Approximate values from a learned model for real and hypothetical materials (not first-principles results):

Within ML-DFT-r2SCAN, RhPd$_2$Bi [No. 123] is found to have a stiffness coefficient c$_{11}$ of 225 GPa.